Approximate values from a learned model for materials that may not exist (not first-principles results):

LaxY1−xScO3 (x = 0.5)–PbTixGe1−xO3 (x = 0.25) heterointerface on a (001) SrTiO3 substrate
functional: an ML model of a dielectric-dependent hybrid + spin-orbit coupling
remark: this method failed a lab check
electron barrier from the first layer into the second: -2.76 eV

LaxY1−xLuO3 (x = 0.5)–La0.5Bi0.5In0.5Lu0.5O3 heterointerface on a (001) Ba0.5Pb0.5Hf0.25Sn0.75O3 substrate
functional: an ML model of a dielectric-dependent hybrid + spin-orbit coupling
remark: this method failed a lab check
electron barrier from the first layer into the second: -1.99 eV